{"compound": "Au(111)–SnO(001) (litharge structure) interface", "method": "ML-r2SCAN+rVV10 with HSE06 band edges", "electron barrier [eV]": -0.3}